Estimates, from a fitted model

For each compound: ML-estimated band gap [eV]; ML-estimated linear thermal expansion coefficient [10⁻⁶ K⁻¹]; ML-estimated modulus of compression [GPa]; ML-estimated formation enthalpy [eV/atom]
Al0.9Ga0.1N 5.7, 4.1, 206, -1.55
BiNRu 0.21, 10, 145, 0.16
Mn2O2Tl 2.0, 15, 70, -1.46
CsLaO2 4.5, 13, 67, -2.86
Rb3InP2 1.2, 26, 20.1, -0.50
FNZn2 3.3, 10, 104, -1.15
Cl3KZn (P63/mmc) 6.0, 30, 17.2, -1.82
NaFe0.24Ti1.76O4 (Pnma) 1.9, 11, 136, -2.95
Bi3O16Sb5SiSr2 3.0, 12, 49.7, -1.89
As3Er3Na3Sb2Sm 0.72, 15, 48.4, -1.10
Ti1.015S1.9Te0.1 0.41, 17, 44.9, -1.42
Cl0.75F0.25 (Cmce) 3.5, 44, 6.6, -0.39
AgIn0.3Fe0.7O2 (R-3m) 2.0, 6.0, 139, -1.19
Zn0.2Hg0.8Se 0.40, 4.7, 55, -0.33
La2S0.95Se0.05O2 4.3, 11, 101, -3.62
MgBa2S3 (Cmc21) 3.6, 15, 47.9, -2.16
Na2P4Zn 1.5, 19, 36.3, -0.41
NaYGeS4 3.1, 14, 35.8, -1.41
Eu4Li2O19Se4 3.1, 11, 81, -2.08
GaNiO8W3 1.4, 7.1, 220, -1.89
Ge0.71Sn0.29O2 4.2, 5.2, 222, -1.97
ScRh3O6 1.9, 7.4, 225, -1.69
C2N3Ni 2.6, 15, 59, 0.20
Li0.5Zn0.5Ge1.15Ga0.85N3 3.3, 6.1, 152, -0.52